{"compound": "tantalum(110) on palladium silicide (11−21)", "method": "ML-r²SCAN+rVV10", "remark": "this method failed a lab check", "work of separation [J/m²]": 4.11}
{"compound": "potassium(110) on scandium oxide (110)", "method": "ML-r²SCAN+rVV10", "remark": "this method failed a lab check", "work of separation [J/m²]": 0.48}
{"compound": "In(101) on Al-ended Ti2AlC(0001) (211 MAX structure)", "method": "ML-r²SCAN+rVV10", "remark": "this method failed a lab check", "work of separation [J/m²]": 1.49}
{"compound": "Pb(111) on SrMoO4(112) (scheelite structure)", "method": "ML-r²SCAN+rVV10", "remark": "this method failed a lab check", "work of separation [J/m²]": 0.38}